Neither calculated nor measured, every value below is a machine-learned model's estimate of what the named method would find. Some random noise has been added.

System: a complex of one Co atom in place of a host Ga atom and In occupying one Ga site at nearest-neighbour separation in GaN; functional: estimated HSE06; association energy (energy released on pairing, with all species neutral): 0.35 eV.
Within the estimated HSE06 approximation, the neutral-pair binding energy (positive when the pair is more stable than its separate neutral parts) for a complex of P substituting for Cu and Cl occupying one O site at nearest-neighbour separation in Cu2O (Pn-3m) takes the value about 0.97 eV.
Result for the first-neighbour pair formed by one Hf atom in an interstitial position and La at a site normally held by Al in α-Al2O3, estimated HSE06 level, defect binding energy (pair and separate parts all uncharged, positive means bound): about 0.33 eV.
If you need the neutral-pair binding energy for interstitial Ru and Li at a site normally held by In side by side in InGaAs2, estimated HSE06 gives about 1.8 eV.
According to estimated HSE06, the neutral-state binding energy for substitutional vanadium on the Cd site with interstitial Ni as its nearest neighbour in CdTe (F-43m) equals about 1.1 eV.
Checked the estimated HSE06 pair binding energy (neutral charge states, negative if unbound) for a defect pair in bixbyite Y2O3 with an extra H atom between lattice sites next to the Au_Y substitutional defect and got about 5.0 eV.
Based on estimated HSE06, the defect-pair binding energy (all species neutral, positive for attraction) for a defect pair in bixbyite In2O3 with a single P atom replacing O next to Nb at a site normally held by In is estimated at 1.0 eV.
Going by estimated HSE06, the pair binding strength (energy by which the neutral pair lies below its separate neutral constituents) for a vacancy left by a missing Cu atom with C substituting for Cu as its nearest neighbour in cuprite Cu2O should be about 2.3 eV.
Based on estimated HSE06, the defect-pair binding energy (all species neutral, positive for attraction) for a complex of S substituting for O and an interstitial Ru atom at nearest-neighbour separation in GeO2 (P3121) is estimated at 0.41 eV.
The predicted neutral-state binding energy for Au substituting for B in the first coordination shell of substitutional H on the N site in cubic BN, using estimated HSE06, is 6.6 eV.
